{"compound": "a-Ge₀.₆Zr₀.₂₁Ta₀.₁₃Bi₀.₀₆Ox", "method": "ML-DFT (r2SCAN)", "remark": "a learned potential made the glass", "static relative permittivity ε_r": 10.8}
{"compound": "amorphous Nb62Mo38 oxide", "method": "ML-DFT (r2SCAN)", "remark": "a learned potential made the glass", "static relative permittivity ε_r": 19.3}